# Approximate values from a learned model

Calculations on cubic SrTiO3(110) with a L10 MnPt(110) overlayer with ML-r²SCAN+rVV10 with HSE06 band edges (remark: this method failed a lab check) yield an n-type Schottky barrier of 0.24 eV. Calculations on tetragonal Ga2AsP(100) [zincblende (110)] with a tetragonal WSi2(001) overlayer with ML-r²SCAN+rVV10 with HSE06 band edges (remark: this method failed a lab check) yield an n-type Schottky barrier of 1.07 eV. With ML-r²SCAN+rVV10 with HSE06 band edges, we obtain for zinc-blende ZnTe(100) with a hexagonal TaS2(0001) overlayer (remark: this method failed a lab check) an n-type Schottky barrier of 2.19 eV. With ML-r²SCAN+rVV10 with HSE06 band edges, we obtain for trigonal MgAl2C2(10-11) with a cubic ZrRu(110) overlayer (remark: this method failed a lab check) an n-type Schottky barrier of 1.43 eV.